# Neural-network predictions for materials that may not exist

We ran ML-r2SCAN meta-GGA on AgAl₃ (No. 59) and found that its Debye temperature is 409 K. When VMn3Ru4 (Pmmm) is calculated with ML-r2SCAN meta-GGA, the net moment is 1.195 μB per atom. When the bismuth(0001)/zirconia(111) (baddeleyite structure) interface is calculated with ML-r²SCAN+rVV10 (remark: this method failed a lab check), the work of adhesion (at most twice the metal's surface energy) is 0.351 J/m². When YO₃ (No. 44) is calculated with ML-r²SCAN shifted to the HSE06 gap, the Abbe number is 34.5. When Cs₂O (dicesium oxide) (No. 62) is calculated with ML-r²SCAN and r²SCAN+rVV10, the refractive index is 1.95. We ran ML-r2SCAN meta-GGA on Al₆Pt₂Ga (No. 71) and found that its permittivity at 633 nm (ε1) is -6.3. When K₂PbMnCl₆ (No. 146) is calculated with ML-r²SCAN + spin-orbit coupling, the valence spin splitting is 1.25 meV. We ran ML-r2SCAN meta-GGA on Ta9Mn4Nb3Ru8 (I-4m2) and found that its mean field temperature is 680 K. We ran ML-r²SCAN+U on Ba3Sr4Te3O4 (P1) and found that its vibrational free energy (200 K) is -1.4 meV/atom. We ran ML-r²SCAN+rVV10 on HfZr₃Se₄ (No. 225) and found that its absorption of a small sphere in water (700 to 1350 nm) is 4.28 μm²/μm³. When LiMgZrVH₈ (No. 166) is calculated with ML-r2SCAN meta-GGA, the size of the spin polarisation at Fermi level is 26.0 %. We ran ML-r2SCAN meta-GGA on La₄As₃PC₈ (No. 58) and found that its isochoric specific heat at 298 K is 0.332 J/(g K).